{"compound": "Ca2Mg2Al3Bi", "space_group": "Cm", "method": "ML-r²SCAN", "formation energy [eV per atom]": -0.33}
{"compound": "Cs2Na3Y3I14", "space_group": "P2/c", "method": "ML-HSE", "predicted band gap [eV]": 3.78}
{"compound": "LiAuSn", "space_group": "P63/mmc", "system": "(0001) surface", "method": "ML-BEEF-vdW, on RPBE's structures", "adsorption energy of OOH by BEEF-vdW [eV]": 2.52}
{"compound": "ordered Hf0.75Zr0.25O2", "space_group": "I-42m", "system": "Cl_O center, in the growth limit that most favours this defect", "method": "ML-r²SCAN with HSE06 band edges", "remark": "further charges may be stable", "formation energy with Fermi level in mid gap [eV]": 0.93}
{"compound": "Na2BaSb2", "space_group": "P63/m", "method": "ML-r²SCAN+rVV10", "formation energy [eV per atom]": -0.81}
{"compound": "29Y2O3·47.7ZrO2·23.2BaO glass", "method": "ML-r²SCAN+rVV10", "remark": "a learned potential made the glass", "density [g/cm³]": 5.24}
{"compound": "1T-TaS2/ML BiOBr contact", "method": "ML-r²SCAN+rVV10 with HSE06 band edges", "remark": "this method failed a lab check", "electron barrier [eV]": 0.42}
{"compound": "amorphous Si0.6Al0.4N1.2 on monolayer WS2", "method": "ML-r²SCAN with hybrid band edges", "remark": "a learned potential made the glass; this method failed a lab check", "electron barrier [eV]": 1.35}
{"compound": "K3V(S2)4", "space_group": "I-42m", "method": "ML-r²SCAN", "static dielectric constant": 8.7}
{"compound": "Y3ScSn2", "space_group": "Ibam", "system": "(101) facet", "method": "ML-r²SCAN", "surface energy [J/m²]": 1.08}
{"compound": "Sc2Mn4Co3C3", "space_group": "C2/c", "system": "(100) facet", "method": "ML-r²SCAN", "work function [eV]": 3.79}
{"compound": "4H-SiC/a-Ho2Si2O7 interface", "method": "ML-r²SCAN with hybrid band edges", "remark": "a learned potential made the glass; this method failed a lab check; 4f levels left out", "electron barrier [eV]": 1.57}